Estimates, from a fitted model

# ML-estimated surface electron affinity [eV]; ML-estimated Debye temperature [K]; ML-estimated highest phonon frequency [cm-1]
CoC3N4H5O: 3.3 320 3526
C2.2Sn0.8N4: 3.1 280 2415
CsNa2N: 1.6 160 358
CsLi2Sb: 1.7 190 354
Cs0.95K0.05Li2Sb: 1.7 190 363
CH5N2SnCl3: 3.4 200 3040
CsK2As: 0.9 160 126
Ag2SrSnS4: 4.3 200 352
ordered AlAs0.6P0.4: 4.3 430 429
Zn0.84Sn1.16N2: 4.6 430 690
Cs2BH5: 0.26 160 2319
CsK2P: 0.9 170 164
AlAg2F5: 3.9 260 633
Cs2Se [Fm-3m]: 0.57 110 95.4
SrH2S2: 1.7 240 3087
Ba2Ge2PtCu4O10: 3.5 310 792
CAg6NSnI3: 3.9 120 786
Na6Mg3Sb4: 2.7 250 268
Cs3Pb2Br7: 2.5 110 120
PdI2Br6: 5.1 110 267
CaSnP2: 3.2 270 357
Cs2KGa(CN)6: 1.0 150 2050
Cs2Ni2HgCl8: 3.7 150 349
GeF5CBr3O2: 4.5 170 1512